Estimates, from a fitted model

# ML-estimated Poisson's ratio; ML-estimated enthalpy of formation [eV/atom]; ML-estimated bulk modulus B [GPa]; ML-estimated volume per atom V₀ [Å³/atom]; ML-estimated Debye temperature [K]
tetragonal Nb2S5 (P41212) = 0.24 -1.0 42.6 21 290
Ti2AsO = 0.29 -1.9 149 13.7 440
Co0.79V0.21O2 = 0.31 -1.4 102 10.9 450
Hf0.9Ti0.1Ge0.93 = 0.26 -0.75 142 18.1 340
Sr2C = 0.28 -0.01 32.3 30 220
AsPbSe3 = 0.29 -0.28 34.6 26 170
Ir3Sr = 0.34 -0.21 170 18.1 200
NbC0.9702In0.0098 = 0.22 -0.72 294 11.1 770
Tb3VB7 = 0.16 -0.69 174 11.8 640
Y2SrFe2O7 = 0.30 -2.9 159 12.3 480
Ba0.88Sr0.12O = 0.29 -2.9 76 21 290
Cd3I2Cl4 = 0.29 -1.1 21.2 29 150
HfH36C16S4 = 0.30 -0.14 8.1 9.9 250
Si0.9Ge0.1C1.017B0.015 = 0.16 -0.30 211 10.6 1000
NbC0.522Si0.348 = 0.25 -0.67 223 13.4 530
Ce3AlC2 = 0.26 -0.52 75 22 280
Zr4SiH10O4 = 0.27 -1.4 90 9.3 510
Pt0.6Pd0.4 = 0.38 -0.02 252 14.9 260
MgAg0.965Ni0.005Sb0.9405Ge0.0495 = 0.33 -0.27 54 23 220
Li8Y7Ge10 = 0.19 -0.74 68 19.1 380
AgZn2GaS4 = 0.33 -0.8 73 20 300
TiMnPN = 0.24 -1.0 144 11.9 540
monoclinic GeO4N4H10 (P21) = 0.28 -0.61 18.3 8.6 360
hexagonal F2 (P63/mmc) = 0.27 -0.22 3.87 15.1 160
InCu3 = 0.36 -0.06 116 13.9 270
orthorhombic PrFeS3 (Pnma) = 0.30 -1.5 78 19.9 300
AuCo = 0.35 0.10 169 14.1 250
Ta1.9Nb0.1C0.985 = 0.26 -0.68 262 13.7 420
TiRu2 = 0.35 -0.33 247 14.6 370
VMo1.05Ge0.05Sb0.95 = 0.30 -0.17 159 17.1 340
SrTb6Ce6Cr2O25 = 0.30 -3.6 151 13.9 420
SnPd7 = 0.37 -0.28 179 15.3 260